{"formula": "SrHI2", "sg": "C2/m", "xc": "ML-r²SCAN and r²SCAN+rVV10", "clamped-ion dielectric permittivity ε(∞)": 3.3}
{"formula": "NdSe(100) on K₂Se₃(010)", "xc": "ML-r²SCAN+rVV10 with HSE06 band edges", "remark": "this method failed a lab check; 4f levels left out", "electron injection barrier [eV]": 0.1}
{"formula": "Zr4Ag", "sg": "I4/mmm", "case": "(211) surface", "xc": "ML-r²SCAN+rVV10", "work function [eV]": 3.7}
{"formula": "Cu5AlSe8", "sg": "F-43m", "xc": "ML-HSE06", "estimated VBM–CBM gap [eV]": 0.0}
{"formula": "non-crystalline (ZrO₂)₀.₈₄(SiO₂)₀.₁₆", "xc": "ML-r2SCAN", "remark": "a learned potential made the glass", "total dielectric constant (electronic + ionic)": 20}
{"formula": "GaTaF₆", "sg": "P312, trigonal", "xc": "ML-r2SCAN", "average electron effective mass [m₀]": 9}
{"formula": "Hf₃Ti₃GeSi₂", "sg": "P4mm, tetragonal", "case": "(210) face", "xc": "ML-r2SCAN", "E_surf [J/m²]": 2.2}
{"formula": "BaLi₁₆Ca₇Se₁₆", "sg": "P-3, trigonal", "xc": "ML-r2SCAN", "average electron effective mass [m₀]": 0.7}